Machine-learning estimates, not calculations

## monoclinic HfO2, 1NN complex of substitutional Li on the Hf site with Sr occupying one Hf site
ML-estimated HSE06 results
complex binding energy, Li_Hf(-1) + Sr_Hf(0) → Li_Hf–Sr_Hf(-1): 1.85 eV

## wurtzite AlN [P63mc], P substituting for Al next to an extra, interstitial H atom
ML-HSE06 results
binding energy (positive if they attract) (P_Al(0) + H_i(-1) → P_Al–H_i(-1)): 0.98 eV

## α-quartz SiO2, Al substituting for Si directly beside a single Ga atom replacing O
estimated HSE06 results
binding energy of the pair in charge state 0: 1.74 eV

## θ-Al2O3, Se on the O sublattice and K at an interstitial site on neighbouring sites
ML-estimated HSE06 results
binding energy (attraction positive) for Se_O(+1) + K_i(+1) → Se_O–K_i(+2): -0.3 eV

## Hf0.5Zr0.5O2 in hafnia's polar orthorhombic form, with Hf and Zr in alternate (001) planes, complex of a Cu_Hf substitution and an I_O substitution
estimated HSE06 results
remark: shallow levels aren't counted
thermodynamic -1/-2 level above the valence band: 2.76 eV

## silicon, Co substituting Si and migrating via a Si vacancy carrying total charge +1
ML-predicted HSE06 results
diffusion barrier: 1.35 eV

## zinc-blende ZnS, Ba on Zn's site next to interstitial Na
ML-estimated HSE06 results
binding energy of the neutral pair: 0.18 eV

## diamond-cubic Ge [Fd-3m], complex of Bi at a Ge site and a vacancy on the Ge site
ML-estimated HSE06 results
remark: shallow levels aren't counted
location of ε(-2/-3) above the valence band edge: 0.6 eV

## rock-salt MgO, one Sr atom in place of a host Mg atom immediately neighbouring Zr at a site normally held by Mg
ML-predicted HSE06 results
pair binding energy for a Fermi level at the valence band's top: -0.17 eV

## diamond (C), one Ca atom in place of a host C atom directly beside a vacant C site
surrogate HSE06 results
binding energy (positive if they attract) (Ca_C(0) + v_C(-1) → Ca_C–v_C(-1)): 9.56 eV

## zinc-blende InP [F-43m], Ga_P-Sb_In pair
estimated HSE06 results
complex binding energy with E_F at mid-gap: 1.41 eV

## 4H-SiC [P63mc], P on the C sublattice next to a vacant Si site
ML-HSE06 results
remark: shallow levels aren't counted
+1/0 level, VBM-referenced: 0.45 eV

## wurtzite GaN, Si substituting for N in the first coordination shell of Al on the Ga sublattice
estimated HSE06 results
pair binding energy at total charge +5: 0.46 eV

## 2H-MoS2 [P63/mmc], Ti at a site normally held by Mo and Y substituting for Mo side by side
estimated HSE06 results
binding energy at E_F = the conduction band's bottom: -1.42 eV

## BAs [F-43m], substitutional Cd on the B sublattice diffusing with a B vacancy carrying total charge 0, zinc-blende
ML-predicted r2SCAN results
migration barrier: 3.74 eV

## beta-Si3N4 [P63/m], complex of the P_N substitutional defect and C occupying one N site at nearest-neighbour separation
ML-HSE06 results
remark: shallow levels aren't counted
(+3/+2) level measured from the valence band maximum: 0.26 eV